Machine-learning estimates, not calculations

Ar (110) (Fm-3m)/MgSiN2 (010) (Pna2_1) interface by ML-estimated r2SCAN+rVV10 -> ideal work of separation (W_sep) 0.16 J/m2
ScRh3 (110) (Pm-3m)/GdScO3 (100) (Pnma) interface by ML-estimated r2SCAN+rVV10 (remark: this method failed a lab check: work of separation) -> ideal work of separation (W_sep) 2.16 J/m2